Neural-network predictions for known or invented materials (not simulated directly).

## cubic GaMo4S8, Ga–Mo exchange defect, charge: 0
ML-r²SCAN results
formation energy of a pair of neighbouring anti-site defects: 3.30 eV

## Sb2O2(WO3) in Aem2, Sb and W on each other's sites, charge: 0
ML-r2SCAN+rVV10 results
formation energy of a pair of neighbouring anti-site defects: 2.21 eV

## tetragonal Al2GaAs3 in I-4m2, #119, Ga–Al exchange defect, charge: 0
ML-r2SCAN+rVV10 results
formation energy of a pair of neighbouring anti-site defects: -0.04 eV

## cubic Ta3Au in Pm-3n, #223, Au–Ta exchange defect, charge: 0
ML-r²SCAN results
formation energy of a pair of neighbouring anti-site defects: 0.34 eV